Estimated by a model fitted to DFT

[estimated HSE] zinc-blende ZnS (space group F-43m), Cd on Zn's site next to interstitial vanadium (V, which isn't a vacancy): pair binding energy for Fermi level at the conduction band minimum (positive if bound) = 0.26 eV
[ML-estimated r²SCAN] Al2O3 (space group C2/m), Si migration by the interstitial mechanism, θ-phase, charge -2: migration barrier = 0.96 eV
[ML-estimated HSE] 4H-CSi (space group P6_3mc, #186), O_C-Sc_C complex: pair binding energy for O_C[2+] + Sc_C[+] ⇌ (O_C–Sc_C)[3+] (positive if bound) = 0.32 eV
[surrogate HSE] bixbyite In2O3 (space group Ia-3), C on O's site next to I on O's site (remark: shallow levels aren't counted): (7+/5+) level relative to the valence band maximum = 1.01 eV
[ML-HSE] alpha-quartz O2Si, I_O-K_Si complex: pair binding energy for Fermi level at the conduction band minimum (positive if bound) = 1.97 eV
[surrogate HSE] zinc-blende AsGa (space group F-43m, #216), S_As-N_i complex: pair binding energy for Fermi level at the valence band maximum (positive if bound) = -0.05 eV
[estimated HSE] beta-Ga2O3, Be_Ga-Sr_Ga complex (remark: shallow levels aren't counted): (0/-) level relative to the valence band maximum = 1.49 eV
[ML-estimated HSE] polar orthorhombic HfO2 (space group Pca2_1, #29), Al_Hf-P_O complex: pair binding energy for Al_Hf[-] + P_O[7+] ⇌ (Al_Hf–P_O)[6+] (positive if bound) = 3.49 eV
[surrogate r²SCAN] diamond-cubic Si (space group Fd-3m, #227), interstitial Zr diffusion, q = +2: migration barrier = 1.92 eV
[estimated HSE] baddeleyite (O2Zr), Be_Zr-Mn_Zr complex (remark: shallow levels aren't counted): (2+/+) level relative to the valence band maximum = 0.52 eV
[estimated HSE] wurtzite AlN (space group P63mc), Cd on Al's site next to W on Al's site: pair binding energy for Cd_Al[-] + W_Al[0] ⇌ (Cd_Al–W_Al)[-] (positive if bound) = 0.18 eV
[estimated HSE] cubic O3Y2 (space group Ia-3, #206), Ag_Y-F_O complex (remark: shallow levels aren't counted): (2+/+) level's depth below the conduction band minimum = 5.42 eV
[ML-estimated HSE] rutile GeO2 (space group P4_2/mnm, #136), Ba_Ge-Na_i complex (remark: shallow levels aren't counted): (0/-) level relative to the valence band maximum = 1.3 eV
[surrogate HSE] zinc-blende GaP (space group F-43m, #216), Br_P-Hf_Ga complex: pair binding energy for Br_P[2+] + Hf_Ga[+] ⇌ (Br_P–Hf_Ga)[3+] (positive if bound) = -0.73 eV
[ML-predicted HSE] HfSiO4 (space group I41/amd), La on Si's site next to Ta on Hf's site (remark: shallow levels aren't counted): (+/0) level relative to the valence band maximum = 1.16 eV
[ML-HSE] rock-salt MgO, C_Mg-Te_O complex: pair binding energy for Fermi level at the conduction band minimum (positive if bound) = 2.54 eV